Surrogate-model predictions

baddeleyite (zirconia), C_Zr–Sr_Zr pair
functional: ML-predicted DFT-HSE06
remark: shallow levels aren't counted
(0/-2) transition level above the valence band: 1.68 eV

C (Fd-3m), S on C's site next to interstitial Ni
functional: estimated DFT-HSE06
pairing energy (S_C[0] + Niᵢ[-1] ⇌ (S_C–Niᵢ)[-1], energy cost of separating the pair): 2.49 eV

IGZO (InGaZnO₄) (P2/m), Sc_In–V_In pair, ordered mixed crystal
functional: ML-DFT-HSE06
pairing energy (E_F at the VBM, energy cost of separating the pair): 0.75 eV

HZO (HfZrO₄) (Pc), Ga_Zr–Lu_Zr pair, ordered mixed crystal
functional: ML-estimated DFT-HSE06
remark: shallow levels aren't counted
(-2/-4) transition level above the valence band: 5.49 eV

α-quartz germanium dioxide (P3₁21), Al_Ge–Li_Ge pair
functional: ML-DFT-HSE06
remark: shallow levels aren't counted
(0/-1) acceptor level above the valence band: 2.07 eV

4H-silicon carbide, F_C–O_C pair
functional: ML-predicted DFT-HSE06
pairing energy (F_C[+1] + O_C[+2] ⇌ (F_C–O_C)[+3], energy cost of separating the pair): -0.1 eV

β-silicon nitride, Ga_Si–Hf_Si pair
functional: estimated DFT-HSE06
pairing energy (Ga_Si[-1] + Hf_Si[-1] ⇌ (Ga_Si–Hf_Si)[-2], energy cost of separating the pair): -0.56 eV

diamond cubic Si (Fd-3m), Pd on Si's site next to interstitial Cr
functional: ML-DFT-HSE06
remark: shallow levels aren't counted
(+1/0) donor level above the valence band: 0.36 eV

zinc-blende ZnS (F-43m), Mn on Zn's site next to interstitial H
functional: ML-estimated DFT-HSE06
pairing energy (Mn_Zn[0] + Hᵢ[-1] ⇌ (Mn_Zn–Hᵢ)[-1], energy cost of separating the pair): 0.48 eV

zinc blende SiGe (F-43m), defect pair of substitutional Pt on the Ge site and a vanadium interstitial defect, ordered mixed crystal
functional: ML-predicted DFT-HSE06
pairing energy (Pt_Ge[-1] + vanadiumᵢ[+1] ⇌ (Pt_Ge–vanadiumᵢ)[0], energy cost of separating the pair): 1.32 eV

bixbyite indium oxide, Na_In–V_O pair
functional: ML-predicted DFT-HSE06
pairing energy (Na_In[0] + V_O[+2] ⇌ (Na_In–V_O)[+2], energy cost of separating the pair): 0.91 eV

α-quartz SiO2 (P3221), Li on Si's site next to Mg on Si's site
functional: ML-predicted DFT-HSE06
remark: shallow levels aren't counted
(-1/-2) double acceptor level below the conduction band: 4 eV